About these data: all values are estimated by a machine-learned model of the named method and are neither calculated nor measured. Some random noise has been added.

The entry for a substitutional magnesium atom at the junction of Pd2Ge and Ge(111) (remark: an idealized interface) records the estimated DFT-r2SCAN interface segregation energy (lowest-energy interface site minus semiconductor bulk site) as -1.9 eV.
When substitutional gallium at the interface of Si(111) with an overlayer of Hf5Si3 (remark: an idealized interface) is treated with estimated DFT-r2SCAN, the interfacial dopant segregation energy is about -0.7 eV.
Applied to the amorphous Zr0.8Sc0.2O1.9/Ge(100) interface with antimony occupying one Ge site (remark: an idealized interface; a learned potential made the glass), estimated DFT-r2SCAN gives the interfacial dopant segregation energy as -0.5 eV.
For reference, the estimated DFT-r2SCAN segregation energy (dopant energy at the best interface site minus that inside the semiconductor) for carbon substituting for Si at the interface that Si(100) forms with Pt2Sn3 (remark: an idealized interface) is -0.2 eV.
Modelling the HfNi2Si2/Si(111) interface with a substitutional magnesium atom (remark: an idealized interface) with estimated DFT-r2SCAN, one finds that the segregation energy per dopant atom is -1.9 eV.
In the case of one silver atom in an interstitial position at the plane of contact between YGa and Si(111) (remark: an idealized interface), the minimum segregation energy (interface minus semiconductor interior, at the most favourable site) from estimated DFT-r2SCAN is about -3.69 eV.
